Estimates for ideal, clean interfaces

Compound & Method & Remark & Result \\
\hline
P-4m2 CdZnTe2(001) [zincblende (100)] on P4/nmm BiOCl(001) & estimated r2SCAN+rVV10 & - & interface separation energy 0.21 J/m^2 \\
ZrGe(001)/Ir(111) junction & estimated r2SCAN+rVV10 & - & interface separation energy 3.98 J/m^2 \\
Ti(0001)/W2C(010) junction & estimated r2SCAN+rVV10 & - & interface separation energy 5.69 J/m^2 \\
NbO(110)/NiO(100) junction & estimated r2SCAN+rVV10 & this method failed a lab check: work of separation & interface separation energy 1.33 J/m^2 \\
Pm-3m ErMg(111) on I4/mmm OsAl2(101) & estimated r2SCAN+rVV10 & this method failed a lab check: work of separation & interface separation energy 3.22 J/m^2 \\
Fm-3m ScS(100) on P-3m1 Li2CeP2(0001) & estimated r2SCAN+rVV10 & this method failed a lab check: work of separation & interface separation energy 0.8 J/m^2 \\
Fdd2 Ag2O3(010) on P42/mnm NiF2(100) & estimated r2SCAN+rVV10 & - & interface separation energy 0.77 J/m^2 \\
CuPd(110) on HfN(001) (rock salt structure) & estimated r2SCAN+rVV10 & this method has passed no lab check, and failed one on pairs that react & work of interfacial separation per unit area 3.38 J/m^2 \\
monoclinic MoO2(010)/ε-GaSe(0001) junction & estimated r2SCAN+rVV10 & this method failed a lab check: work of separation & interface separation energy 0.24 J/m^2 \\
Y2BiO2(101)/Ge(111) junction & estimated r2SCAN+rVV10 & this method failed a lab check: work of separation & interface separation energy 1.36 J/m^2 \\
Ag(110)/BiOCl(001) junction & estimated r2SCAN+rVV10 & this method failed a lab check: work of separation & interface separation energy 0.53 J/m^2 \\
ZrRh3(111)/CrBr3(0001) junction & estimated r2SCAN+rVV10 & this method failed a lab check: work of separation & interface separation energy 0.66 J/m^2 \\